According to ML-DFT-r2SCAN, the Rb3OF(100) surface (Pm-3m) (from the bulk band edges) has an ionization potential of 1.97 eV.
According to ML-HSE06+SOC, the Si0.625Ge0.375/Si0.5Ge0.40625Sn0.09375 heterojunction, coherently strained to (001)-oriented Si0.5Ge0.5 (remark: this method failed a lab check) has a hole barrier from the first layer into the second of -0.30 eV.
According to ML-HSEsol, InSI7 (Pc) (remark: without LO-TO splitting) has a highest zone-center phonon of 298 cm-1.
At the ML-r2SCAN+rVV10 level, Ce(001) on ZrO2(110) (polar orthorhombic hafnia structure) (remark: this method failed a lab check) shows a work of separation of 1.99 J/m².
According to ML-r2SCAN+rVV10 with HSE06 band edges, monolayer GaSe supported on NiAl (110) (remark: this method failed a lab check) has an electron barrier of 1.03 eV.
At the ML-DFT-r2SCAN level, a neutral Ag monovacancy in Ca4Ag2ZnIn (R-3m) (silver-rich environment) shows a formation energy of 0.61 eV.
At the ML-DFT-r2SCAN level, the NiGa/AlGaN2 (000-1) metal-semiconductor junction shows an interface energy of 1.73 J/m².
At the ML-DFT-r2SCAN level, the (20-1) surface of Mn5Ga2Si (C2/m) shows a work function of 4.25 eV.
According to ML-DFT-r2SCAN, ErPt3 on CdTe(001) has an interface energy of 0.58 J/m².
At the ML-DFT-r2SCAN level, a TcZr/a-ZrO2 stack (remark: a learned potential made the glass; this method failed a lab check) shows an effective work function of 3.80 eV.
At the ML-DFT-r2SCAN level, the (110) surface of Fe11V5 (P4/mmm) shows an adsorption energy of H by r2SCAN of -0.91 eV.
According to ML-DFT-HSE06, an As substitutional on S in copper indium sulfide (I-42d) (remark: further charges may be stable) has a transition level above valence band (+1/0) of 0.12 eV.
According to ML-DFT-r2SCAN, the Pu2S3(013) surface (Pnma) has a surface energy of 0.72 J/m2.
According to ML-r2SCANh, In15CoTe16S8 (Cm) has an estimated band gap of 1.28 eV.
According to ML-DFT-r2SCAN, the Ac2Hf2O7(111) surface (Fd-3m) has a surface energy of 1.30 J/m2.
According to ML-DFT-r2SCAN, Ti2FeCo4RhB2 (P2/m) has a bulk modulus of 226 GPa.
At the ML-HSE06+SOC level, the In0.5Al0.125Ga0.375As/Zn0.25Mg0.75S0.6875Se0.3125 heterojunction, coherently strained to (001)-oriented InP (remark: this method failed a lab check) shows a hole barrier from the first layer into the second of 1.69 eV.
According to ML-r2SCAN with HSE06's shift, amorphous Ta63Sb24Hf13 oxide (remark: a learned potential made the glass; this method failed a lab check) has an estimated Tauc gap of 4.62 eV.
At the ML-r2SCAN+rVV10 level, amorphous Si28.4Te7.2Ca6.8O16.7N40.9 (remark: a learned potential made the glass) shows a density of 3.51 g/cm³.
According to ML-r2SCAN+rVV10 with HSE06 band edges, the Cr (110)/LaPO4 (001) interface has an electron barrier of 2.77 eV.
At the ML-DFT-r2SCAN level, amorphous La43Sc30Ta27 oxide (remark: a learned potential made the glass) shows a static dielectric constant of 22.4.
According to an ML model of a dielectric-dependent hybrid+SOC, the β-Al0.25In0.25Ga1.5O3/β-Al0.75Ga1.25O3 heterojunction, coherently strained to (010)-oriented β-AlGaO3 (remark: this method failed a lab check) has a hole barrier from the first layer into the second of 0.05 eV.
According to ML-DFT-r2SCAN, Ba6AgN3 (P4/m) has a resistivity at 300 K of 150 μΩ cm.
According to ML-DFT-r2SCAN, the Ti5Ge3/GaAs (100) metal-semiconductor junction has an interface energy of 0.46 J/m².